Machine-learning estimates, not calculations

crystal; symmetry; system; theory; remark; result
α-quartz silicon(IV) oxide; P3221, No. 154; complex formed by substitutional Be on the Si site and substitutional Zr on the Si site; ML-estimated hybrid DFT (HSE06); shallow levels aren't counted; transition level above valence band (-1/-2) 3.33 eV
bixbyite scandium sesquioxide; -; diffusion of interstitial Nb, net charge +5; estimated DFT (r2SCAN); -; migration barrier 2.28 eV
3C-SiC; F-43m; Cr on Si's site next to F on C's site; ML-predicted hybrid DFT (HSE06); -; binding energy (positive if they attract) (Cr_Si(0) + F_C(+1) → Cr_Si–F_C(+1)) 0.99 eV
monoclinic hafnium(IV) oxide; -; complex formed by substitutional N on the O site and Cr at an interstitial site; estimated hybrid DFT (HSE06); -; binding energy (positive if they attract) (N_O(+4) + Cr_i(+3) → N_O–Cr_i(+7)) -1.8 eV
wurtzite AlN; P63mc; Mg on Al's site next to interstitial Al; surrogate hybrid DFT (HSE06); shallow levels aren't counted; transition level above valence band (+2/0) 4.45 eV
diamond cubic elemental silicon; -; complex formed by substitutional Pd and Fe at an interstitial site; ML-hybrid DFT (HSE06); -; binding energy (positive if they attract) (Pd_Si(-1) + Fe_i(0) → Pd_Si–Fe_i(-1)) 0.88 eV
zincblende gallium monoarsenide; F-43m, No. 216; complex formed by substitutional Cd on the Ga site and substitutional Y on the Ga site; ML-hybrid DFT (HSE06); -; binding energy (positive if they attract) (Cd_Ga(-1) + Y_Ga(0) → Cd_Ga–Y_Ga(-1)) -0.01 eV
ZnS; F-43m; Ta migration by the vacancy mechanism, zinc-blende, on Zn's site, paired with a vacancy of Zn, charge +1; ML-predicted DFT (r2SCAN); -; migration barrier 1.82 eV
anatase TiO2; I41/amd; vacancy of Ti next to interstitial Co; ML-predicted hybrid DFT (HSE06); shallow levels aren't counted; transition level below conduction band (+3/+2) 2.31 eV
β-trisilicon tetranitride; -; diffusion of interstitial Mn, singly positive; ML-DFT (r2SCAN); -; migration barrier 0.24 eV
ceria (CeO2); Fm-3m; Ca on Ce's site next to Sn on Ce's site; ML-predicted hybrid DFT (HSE06); shallow levels aren't counted; transition level above valence band (-2/-3) 3.46 eV
zincblende indium monophosphide; -; complex formed by antisite P on the In sublattice and Na at an interstitial site; ML-estimated hybrid DFT (HSE06); -; binding energy (positive if they attract) (Fermi level at mid-gap) -0.31 eV
θ-Al2O3; C2/m; C on Al's site next to Ga on Al's site; ML-hybrid DFT (HSE06); -; binding energy (positive if they attract) (C_Al(-1) + Ga_Al(0) → C_Al–Ga_Al(-1)) 0.11 eV
hexagonal gallium mononitride; -; complex formed by substitutional Sn on the Ga site and Li at an interstitial site; surrogate hybrid DFT (HSE06); -; binding energy (positive if they attract) (Sn_Ga(+1) + Li_i(+1) + 2 e⁻ → Sn_Ga–Li_i(0)) -0.13 eV
Si2N2O; Cmc21; P on Si's site next to S on N's site; ML-predicted hybrid DFT (HSE06); shallow levels aren't counted; transition level above valence band (+2/0) 3.08 eV
hexagonal lanthanum sesquioxide; P-3m1, No. 164; complex formed by substitutional Re on the La site and substitutional Sr on the La site; surrogate hybrid DFT (HSE06); shallow levels aren't counted; transition level above valence band (-4/-5) 5.23 eV